Sc3GaO6 in R-3, F_O, at the allowed chemical potentials that minimize its formation energy by ML-r2SCAN with HSE06 band edges (remark: further charges may be stable) -> E_f(q = -1, E_F = E_VBM) 7.38 eV
CuGePS in R3m, P_S, at the allowed chemical potentials that minimize its formation energy by ML-r2SCAN with HSE06 band edges (remark: further charges may be stable) -> E_f(q = -1, E_F = E_VBM) 1.16 eV
ordered AgAlSe0.5S1.5 in C2, N_S, at the allowed chemical potentials that minimize its formation energy by ML-r2SCAN with HSE06 band edges (remark: further charges may be stable) -> E_f(q = -1, E_F = E_VBM) 3.49 eV
Bi2Te2O in P21/m, Pb_Bi, at the allowed chemical potentials that minimize its formation energy by ML-r2SCAN+rVV10 with HSE06 band edges (remark: further charges may be stable) -> E_f(q = -1, E_F = E_VBM) 0.66 eV
ordered MgSn0.5Ge0.5P2 in I-4, H_i, at the allowed chemical potentials that minimize its formation energy by ML-r2SCAN with HSE06 band edges (remark: further charges may be stable) -> E_f(q = -1, E_F = E_VBM) 3.34 eV
Y6WO12 in R-3, Nb on W's site, in the growth that favours it most by ML-r2SCAN with HSE06 band edges (remark: further charges may be stable) -> E_f(q = -1, E_F = E_VBM) 2.48 eV
CuAlP2Se6 in R3, Sb_Se, at the allowed chemical potentials that minimize its formation energy by ML-r2SCAN+rVV10 with HSE06 band edges (remark: further charges may be stable) -> E_f(q = -1, E_F = E_VBM) 2.88 eV
BaSr2AlO4F in I4/mcm, Si_Al, at the allowed chemical potentials that minimize its formation energy by ML-r2SCAN with HSE06 band edges (remark: further charges may be stable) -> E_f(q = -1, E_F = E_VBM) 7.29 eV
Cd2GeSiP4 in I-4, P vacancy, in the growth that favours it most by ML-r2SCAN with HSE06 band edges (remark: further charges may be stable) -> E_f(q = -1, E_F = E_VBM) 2.97 eV
Ga2Ag2S3O in P4/mmm, V_S, at the allowed chemical potentials that minimize its formation energy by ML-r2SCAN with HSE06 band edges (remark: further charges may be stable) -> E_f(q = -1, E_F = E_VBM) 2.87 eV
palladium diselenide (PdSe2) in P21/c, Sb_Se, at the allowed chemical potentials that minimize its formation energy by ML-r2SCAN+rVV10 with HSE06 band edges (remark: further charges may be stable) -> E_f(q = -1, E_F = E_VBM) 1.56 eV
Na2CO3 in C2/c, interstitial H, in the growth that favours it most by ML-r2SCAN with HSE06 band edges (remark: further charges may be stable) -> E_f(q = -1, E_F = E_VBM) 5.69 eV
alpha-pentalithium aluminate, H_i, at the allowed chemical potentials that minimize its formation energy by ML-r2SCAN with HSE06 band edges (remark: further charges may be stable) -> E_f(q = -1, E_F = E_VBM) 6.67 eV
YTaO4 in R3, W on Ta's site, in the growth that favours it most by ML-r2SCAN with HSE06 band edges (remark: further charges may be stable) -> E_f(q = -1, E_F = E_VBM) 5.30 eV
YBiO4 in I41/a, Y_Bi, at the allowed chemical potentials that minimize its formation energy by ML-r2SCAN with HSE06 band edges (remark: further charges may be stable) -> E_f(q = -1, E_F = E_VBM) 4.31 eV
KNaTe in Pnma, F_Te, at the allowed chemical potentials that minimize its formation energy by ML-r2SCAN+rVV10 with HSE06 band edges (remark: further charges may be stable) -> E_f(q = -1, E_F = E_VBM) 4.31 eV
Mg3Te2Se in Cc, N_Se, at the allowed chemical potentials that minimize its formation energy by ML-r2SCAN+rVV10 with HSE06 band edges (remark: further charges may be stable) -> E_f(q = -1, E_F = E_VBM) 2.83 eV
carborundum (SiC) in R3m, P_C, at the allowed chemical potentials that minimize its formation energy by ML-r2SCAN with HSE06 band edges (remark: further charges may be stable) -> E_f(q = -1, E_F = E_VBM) 6.59 eV
Ti3Sb2Te5 in I-43m, N on Te's site, in the growth that favours it most by ML-r2SCAN with HSE06 band edges (remark: further charges may be stable) -> E_f(q = -1, E_F = E_VBM) 3.49 eV
copper aluminium diselenide (CuAlSe2) in I-42d, V_Se, at the allowed chemical potentials that minimize its formation energy by ML-r2SCAN with HSE06 band edges (remark: further charges may be stable) -> E_f(q = -1, E_F = E_VBM) 4.08 eV
Cd2Ga6S11 in C2, V_Ga, at the allowed chemical potentials that minimize its formation energy by ML-r2SCAN+rVV10 with HSE06 band edges (remark: further charges may be stable) -> E_f(q = -1, E_F = E_VBM) 3.70 eV
KTaSe3 in Pnma, Ba_K, at the allowed chemical potentials that minimize its formation energy by ML-r2SCAN with HSE06 band edges (remark: further charges may be stable) -> E_f(q = -1, E_F = E_VBM) 1.97 eV
ordered AlSb0.75As0.25 in P-43m, Mg_Al, at the allowed chemical potentials that minimize its formation energy by ML-r2SCAN+rVV10 with HSE06 band edges (remark: further charges may be stable) -> E_f(q = -1, E_F = E_VBM) 1.14 eV
CaBi2ZrO6 in R3, Pb on Bi's site, in the growth that favours it most by ML-r2SCAN with HSE06 band edges (remark: further charges may be stable) -> E_f(q = -1, E_F = E_VBM) 2.09 eV